Output of a DFT surrogate for materials that may not exist (not simulated directly).

Calculations on PdZnNi<sub>4</sub>As<sub>4</sub> (I-4, #82) with ML-HSE06 yield a predicted band-gap energy of 0.00 eV. With ML-HSE06, we obtain for C<sub>8</sub>H<sub>4</sub>N<sub>16</sub>O<sub>2</sub> (P2<sub>1</sub>/c, #14) a predicted band-gap energy of 3.49 eV. Calculations on Nb3Al4Cd3SnMo3 (Pmm2) with ML-HSE06 yield a predicted band-gap energy of 0.00 eV. With ML-HSE06, we obtain for Pb3Se(CrSe4)3 (P21/m) a predicted band-gap energy of 0.64 eV.